A fitted model's guesses:

1. Ca₂Ir₂Zn in Immm: ML-r²SCAN K_0 96 GPa
2. MgSb2 in Pna21: ML-r²SCAN+rVV10 K_0 35 GPa